# Estimates from a network trained on simulations for real and hypothetical materials

ML-r²SCAN run on Rh2MgGe4 in C2/m, #12 finished: shear modulus μ = 44.1 GPa
ML-r2SCAN+rVV10 and HSE06 run on Gd2NCl3 in P-1 finished: electronic dielectric constant = 3.90
ML-HSE06 run on ordered BeSiAs1.5P0.5 in C2, #5, Ir on the Be site (Ir_Be) (remark: further charges may be stable) finished: ε(0/−) − Ev = 1.33 eV
ML-r²SCAN run on Li2SeO3 in P21/c, #14 finished: εs = 6.7
ML-r²SCAN run on Lu3ScO in Pm-3m, #221, (1 1 1) face finished: surface energy σ = 1.20 J m-2
ML-r2SCAN+rVV10 run on single-layer platinum ditelluride contacted by palladium(100) finished: energy per unit area to separate the interface into unrelaxed slabs = 2.06 J m-2
ML-r²SCAN run on cobalt in Fm-3m, #225, W in dilute solid solution finished: heat of solution with respect to the pure elemental solute = 0.47 eV
ML-r²SCAN run on ScIr3 in Pm-3m, #221, (1 1 0) face finished: ΔE_O* (r2SCAN) = -0.92 eV
ML-r²SCAN run on MgTi3SiHg6Ru in P-62m, #189, (11-21) face finished: E_vac − EF = 4.21 eV
ML-r2SCAN+rVV10 run on CoPt(101)/CaMg2Bi2(0001) junction, lattice match 2 (remark: this method failed a lab check) finished: work of separation W_sep = 1.79 J m-2
ML-r²SCAN run on Re in Cu at 700 K finished: GB segregation free energy = -0.26 eV
ML-r2SCAN+rVV10 run on ZnReBr6 in P3112, (0001) surface finished: ionisation energy = 6.50 eV
an ML model of an optimally tuned hybrid with spin-orbit coupling run on W2Ge3O12 in C2/c, #15 finished: estimated electronic band gap = 4.93 eV
ML-r2SCAN+rVV10 run on film of lanthanum(001) on ilmenite-structured magnesium titanate (10−14) (remark: this method failed a lab check) finished: work of separation W_sep = 1.66 J m-2
ML-r2SCAN with HSE06 band edges run on gittinsite (CaZrSi2O7), Nd on the Ca site (Nd_Ca) (remark: further charges may be stable; 4f levels left out) finished: ε(+/0) − Ev = 5.24 eV
ML-r2SCAN+rVV10 with HSE06 band edges run on single-layer zirconium disulfide contacted by tin(101) (remark: this method failed a lab check) finished: Schottky barrier height for electrons = 0.32 eV
ML-r2SCAN+rVV10 run on HfAl2Zn2Rh2Cl20 in P2/c, #13 finished: mh* = 11.3 m0
ML-r2SCAN and HSE06 run on Zn2AlY3S8 in R-3m, #166 finished: εs = 13.2
ML-RPBE run on Hf2AsP in R3m, (11-20) surface finished: RPBE adsorption energy of C = 2.19 eV
ML-r2SCAN+rVV10 run on Ba3InP3 in Cmce, #64 finished: mh* = 1.01 m0
ML-r²SCAN run on Y3Zn3TePdPt7 in Pmm2, #25 finished: shear modulus μ = 45.7 GPa
ML-r2SCAN with HSE06 band edges run on rhenium on zinc oxide (10-10) (remark: this method failed a lab check) finished: Schottky barrier height for electrons = -0.04 eV
ML-r2SCAN+rVV10 with HSE06 band edges run on hexagonal cadmium selenide (11-20) on a beryllium selenide (110) substrate finished: valence band offset of the film with respect to the substrate = 0.01 eV
ML-r²SCAN run on calcium orthogermanate in I4/mmm, #139 finished: average lattice thermal conductivity κL at 300 K without isotope scattering (Boltzmann transport equation, r2SCAN) = 8.5 W m-1 K-1